Output of a DFT surrogate

compound, method, remark, static dielectric constant
amorphous Si63C31N6 at 2.417 g/cm³, ML-DFT (r2SCAN), a learned potential made the glass, 15.0